Machine-learning estimates for real and hypothetical materials (not first-principles results)

Calculations on amorphous Ga54Hf38Zr8 oxide with ML-r²SCAN+rVV10 (remark: a learned potential made the glass) yield a formation energy of -2.85 eV per atom. Calculations on Si-Al-O-N glass (cation ratio Si:Al = 65:35, N/(N+O) = 0.3) with ML-r²SCAN+rVV10 (remark: a learned potential made the glass) yield a formation energy of -2.39 eV per atom. Calculations on SnLaGeO$_x$ glass (Sn:La:Ge = 72:17:11) with ML-r²SCAN+rVV10 (remark: a learned potential made the glass) yield a formation energy of -2.05 eV per atom. With ML-r²SCAN+rVV10, we obtain for Pb–Ge–P glass (50 at.% Pb, 28 at.% Ge and 22 at.% P) (remark: a learned potential made the glass) a formation energy of 0.06 eV per atom. Calculations on GeAlO$_x$ glass (Ge:Al = 82:18) with ML-r²SCAN+rVV10 (remark: a learned potential made the glass) yield a formation energy of -1.94 eV per atom. With ML-r²SCAN+rVV10, we obtain for amorphous Te79W21 oxide (remark: a learned potential made the glass) a formation energy of -1.38 eV per atom. Calculations on Cu–Si–C–H glass (17 at.% Cu, 20 at.% Si, 20 at.% C and 43 at.% H, ρ = 2.296 g/cm³) with ML-r²SCAN+rVV10 (remark: a learned potential made the glass) yield a formation energy of 0.08 eV per atom. Calculations on Ta–Ga–Al–Se glass (47 at.% Ta, 22 at.% Ga, 19 at.% Al and 12 at.% Se) with ML-r²SCAN+rVV10 (remark: a learned potential made the glass) yield a formation energy of -0.19 eV per atom. Calculations on amorphous Fe53Ir33Ta12B2 with ML-r2SCAN (remark: a learned potential made the glass) yield a formation energy of -0.04 eV per atom. With ML-r²SCAN+rVV10, we obtain for Cu–N glass (87 at.% Cu and 13 at.% N, ρ = 2.433 g/cm³) (remark: a learned potential made the glass) a formation energy of 0.35 eV per atom. With ML-r²SCAN+rVV10, we obtain for Ge–Te–Se glass (54 at.% Ge, 19 at.% Te and 27 at.% Se) (remark: a learned potential made the glass) a formation energy of -0.01 eV per atom. Calculations on glassy Fe–Ga–P (81 at.% Fe, 14 at.% Ga and 5 at.% P) with ML-r2SCAN (remark: a learned potential made the glass) yield a formation energy of 0.01 eV per atom. Calculations on amorphous Al58P31Sr11 oxide with ML-r²SCAN+rVV10 (remark: a learned potential made the glass) yield a formation energy of -3.01 eV per atom. With ML-r2SCAN, we obtain for Zr–Ni–Mo–N glass (64 at.% Zr, 18 at.% Ni, 4 at.% Mo and 14 at.% N) (remark: a learned potential made the glass) a formation energy of -0.54 eV per atom. With ML-r²SCAN+rVV10, we obtain for Si$_{0.656}$B$_{0.094}$N$_{0.25}$:H glass (36 at.% H, ρ = 2.081 g/cm³) (remark: a learned potential made the glass) a formation energy of -0.19 eV per atom. Calculations on SnTeZnGaO$_x$ glass (Sn:Te:Zn:Ga = 48:38:9:5) with ML-r²SCAN+rVV10 (remark: a learned potential made the glass) yield a formation energy of -1.54 eV per atom.